Machine-learning estimates, not calculations

Within ML-predicted hybrid DFT (HSE06), Pd migration by the interstitial mechanism in AlAs (space group F-43m) (zinc-blende, charge +2) is found to have a migration barrier of 0.76 eV.
Migration of the Fe interstitial in monoclinic zirconia (space group P21/c) (doubly positive) was studied in surrogate DFT (r2SCAN), where its migration barrier equals 3.26 eV.